The numbers that follow are not calculations or measurements: all are machine-learned estimates of what the specified method would give. Some random noise has been added.

For the Ag3Sn (relaxed from COD 9011118)/Ge (001) heterointerface hosting B on a host lattice site (remark: an idealized interface), surrogate r2SCAN gives the segregation energy (negative when the best interface site is more stable than a site inside the semiconductor) as about -0.56 eV.
The surrogate HSE06 pairing energy (neutral defects, positive means attraction) for the Mg–Au complex (Mg_Hf–Au_i) in ordered Hf0.5Zr0.5O2 (Pc, atomically ordered alloy) is about 2.9 eV.
In this work, the bulk-to-interface segregation energy for Te substituting for Si at the boundary between Si (110) and a film of LaGe (remark: an idealized interface) at the surrogate r2SCAN level is -2.5 eV.
The surrogate r2SCAN prediction for the work of separation after relaxation of Ga (010) bonded to molybdenum disilicide-type WSi2 (101) with 2.5 Si atoms per square nanometre in between (remark: not checked against measurements) is about 1.49 J m⁻².
Q: What is the surrogate HSE06 pair binding strength (energy by which the neutral pair lies below its separate neutral constituents) for an extra H atom on the monolayer and one As atom in place of a host Se atom side by side in WSe2 monolayer? A: 2.10 eV.
In the case of a substitutional Al atom at an interface site in the a-In0.9P0.1O1.6/Si (001) stack (remark: an idealized interface; a learned potential made the glass), the dopant segregation energy (positive if the dopant prefers the semiconductor interior to every interface site) from surrogate r2SCAN is about -0.7 eV.
The binding energy (positive if they attract) (between neutral defects) that surrogate HSE06 assigns to a Sc_{i}-Nb_{Ge} pair in zinc-blende SiGe (an ordered alloy) is 2.1 eV.
For the binding energy (positive if they attract) (between neutral defects) for an arsenic-on-nitrogen substitution paired with a tantalum interstitial in zinc-blende boron nitride, the surrogate HSE06 value is 0.5 eV.
Using surrogate HSE06, we find that the binding energy E_b for neutral defects (positive if bound) for the Ba_Cd-S_Te complex in zinc-blende cadmium(II) telluride is 1.16 eV.
The surrogate r2SCAN prediction for the relaxed interfacial work of separation of the interface between Pt (001) and SiO2 (111) (α-cristobalite type) containing 3.8 atoms of S per square nanometre (remark: not checked against measurements) is 0.3 J m⁻².
Within the surrogate r2SCAN approximation, the relaxed work of separation (impurity left on the energetically preferred surface) for an interface holding Cl at a dose of 3.6e14 cm^-2 between Sn (100) and C40-type TaSi2 (10-11) (remark: not checked against measurements) takes the value 0.5 J m⁻².
The predicted binding energy (positive if they attract) (between neutral defects) for the Na_Si–La_Si complex in zinc-blende Si0.5Ge0.5 (compositionally ordered alloy), using surrogate HSE06, is 1.80 eV.
For Os (0001) deposited over N at 8.9 atoms per nm² on TiO2 (100) (rutile type) (remark: not checked against measurements), surrogate r2SCAN gives the relaxed separation energy per unit area as 0.0 J m⁻².
For Cu (111) bonded to MnP-type NiGe (011) with a sheet density of 4.2e14 Cl atoms per cm² in between (remark: not checked against measurements), the work of separation after relaxation at the surrogate r2SCAN level of theory is 1.03 J m⁻².
Result for W (110) deposited over Cl at a dose of 8.6e14 cm^-2 on Mn5Si3-type Ti5Si3 (10-10) (remark: not checked against measurements), surrogate r2SCAN level, relaxed work of adhesion: about 0.71 J m⁻².
Surrogate r2SCAN puts the relaxed separation work for a film of Pb (111) on Nb-ended aluminium diboride-type NbB2 (0001) with F at a dose of 6.7e14 cm^-2 at the interface (remark: not checked against measurements) at 0.6 J m⁻².
In this work, the interfacial segregation energy for substitutional S on the Si site at the interface that Si (001) forms with Cr3Si (remark: an idealized interface) at the surrogate r2SCAN level is -2.59 eV.
